Neural-network predictions for materials that may not exist (not simulated directly):

Calculations on amorphous Y89B7Hf4 oxynitride with 82% N with ML-r2SCAN+rVV10 (remark: a learned potential made the glass) yield a mass density (ρ) of 5.17 g/cm^3.
Calculations on Ni$_{84}$B$_3$P$_9$Si$_4$ glass with ML-r2SCAN (remark: a learned potential made the glass) yield a mass density (ρ) of 8.38 g/cm^3.
With ML-r2SCAN+rVV10, we obtain for amorphous Zr$_{56}$As$_{14}$Te$_{30}$ (remark: a learned potential made the glass) a mass density (ρ) of 6.37 g/cm^3.
With ML-r2SCAN+rVV10, we obtain for amorphous 66.4Al$_2$O$_3$-27.6SiO$_2$-6Y$_2$O$_3$ (mol%) (remark: a learned potential made the glass) a mass density (ρ) of 3.20 g/cm^3.